ML estimates for possibly hypothetical materials (not calculations).

When Ga5Sb4P in I-4 is calculated with ML-r2SCAN, the largest shear piezoelectric strain coefficient is 5.6 pC/N.
We ran ML-r2SCAN on Co2Pd2Al in Immm and found that its bulk modulus −V(∂P/∂V) is 167 GPa.
When ZnTi₂P₃O₁₂ in R3̄c is calculated with ML-r²SCAN+U, the E is 156 GPa.
When Fe₂AlYSr₄O₁₀ in Pm is calculated with ML-r²SCAN+U, the effective mass of electrons along the crystallographic c axis is 9.2 mₑ.
When YScTe₃ in Cmcm is calculated with ML-r²SCAN+rVV10, the predicted slope of the minimum direct gap vs. ln(V/V_0) is 2.51 eV.
We ran ML-r2SCAN on InF₃ in Cmcm and found that its constant-volume specific heat capacity at 298 K is 0.497 kJ/(kg K).
We ran ML-r2SCAN on Y2TcO5 in I4/m and found that its hole effective mass along the c axis is 3.0 mₑ.
When CoCa₃N₃ in Cmcm is calculated with ML-HSE06, the normal-incidence reflectance below the band gap is 0.182.